crystal  space group  theory  remark  predicted E_g [eV]
Pb2ZnMoO6  P21  ML-HSE06 hybrid DFT  -  3.3
Ca(CrO)₂(PO₄)₂·4H₂O  P1, no. 1  ML-HSE06 hybrid DFT  -  2.9
Mn4LaBiO8  P1  ML-HSE06 hybrid DFT  -  1.6
Ba7In3Cu3SnS14  P-1  ML-HSE06 hybrid DFT  -  2.4
ZrSnSiO₆  P2/c, no. 13  ML-HSE06 hybrid DFT  -  5.1
CuPOF4  Cc  ML-HSEsol  -  4.2
ZnAl6SiP8  P3m1  ML-HSE06 hybrid DFT  -  1.7
Sc₂TeO  P6₃/mmc, no. 194  ML-HSE06 hybrid DFT  -  0.0
K₂Ga₂Sb₂Se  C2/m, no. 12  ML-HSE06 hybrid DFT  -  0.6
SrTmFeRuO₆  Pc, no. 7  ML-HSE06 hybrid DFT  4f levels left out  1.5
Rb₂CoAs₂  Ibam, no. 72  ML-HSE06 hybrid DFT  -  0.7
Li₂Sc₃AsTe₄  R3̄m, no. 166  ML-HSE06 hybrid DFT  -  0.4
Ag₃CrF₆  P1, no. 1  ML-HSE06 hybrid DFT  -  2.9
BaCu₆BeIn₆O₁₄  R3̄, no. 148  ML-HSE06 hybrid DFT  -  2.0
CuInTiTeSe₂  Pm, no. 6  ML-HSE06 hybrid DFT  -  0.1
YSbS  I4/mmm, no. 139  ML-HSE06 hybrid DFT  -  0.0
C₁₅H₁₆N₂O₆  P2₁, no. 4  ML-HSE06 hybrid DFT  -  3.7
Sr₃O₂I₂  Pnma, no. 62  ML-DD-RSH-CAM with spin-orbit coupling  -  5.6
Fe₂MnRuO₆  P4/mmm, no. 123  ML-HSE06 hybrid DFT  -  0.6
ordered InAs₀.₆P₀.₄  Imm2, no. 44  ML-G0W0 with spin-orbit coupling  -  0.7
HfAs₃  Pmm2, no. 25  ML-HSE06 hybrid DFT  -  0.0
K₆V₄Cu₄O₁₇  C2, no. 5  ML-HSE06 hybrid DFT  -  3.5
C₁₇H₁₅NO  P1̄, no. 2  ML-HSE06 hybrid DFT  -  3.5
RbLiUS3  Cmcm  ML-evGW0  -  2.3
Tl₂ZnCl₄ (thallium tetrachlorozincate)  P2₁/m, no. 11  ML-HSE06 hybrid DFT  -  4.6
C₁₁H₁₃BrO₂Se  Cc, no. 9  ML-G0W0 with spin-orbit coupling  -  5.3
Y₆Se₃Fe₂  C2/m, no. 12  ML-HSE06 hybrid DFT  -  0.0
Ir₂P₂O₇  R3̄, no. 148  ML-HSE06 hybrid DFT  -  3.5
HgInPb₃Bi  P6̄, no. 174  ML-HSE06 hybrid DFT  -  0.0
Ac(ThN₂)Br  P2₁/m, no. 11  ML-HSE06 hybrid DFT  -  3.0
ordered Sn₀.₂₅Si₀.₇₅  P1, no. 1  ML-HSE06 hybrid DFT  -  0.8
KHF₂ (potassium bifluoride)  I4/mcm, no. 140  ML-HSE06 hybrid DFT  -  9.7